# Surrogate-model predictions (not calculations)

compound	method	remark	work of separation W_sep [J/m2]
bilayer SrI2(H2O)2	ML-r²SCAN+rVV10	this method failed a lab check	0.408
bilayer TaCo2Te2	ML-r²SCAN+rVV10	this method failed a lab check	0.378
bilayer Ta2Te3	ML-r²SCAN+rVV10	this method failed a lab check	0.352
bilayer Nb2CS2	ML-r²SCAN+rVV10	this method failed a lab check	0.384